Typical ML-estimated Young's modulus of Fe0.9Ni0.1: 281 GPa

This thesis concerns Nb$_{4}$Al$_{0.1}$Ga$_{0.9}$C$_{3}$, which has an ML-estimated Young's modulus E of 334 GPa.

Example 2.3. scandium monocarbide has an ML-estimated Young's modulus of 227 GPa.

The ML-estimated Young's modulus of Ta0.98Ti0.9702Mn0.0098V0.04C2 (space group Fm-3m) is on the order of 530 GPa.